Within ML-r2SCAN meta-GGA, ZnSc5Pt8 (C2/m) is found to have a reflectivity for light of wavelength 550 nm of 50.8 %.

TaNbCrMn (F-43m) was studied in ML-r2SCAN meta-GGA, where its reflectivity for light of wavelength 550 nm equals 57.4 %.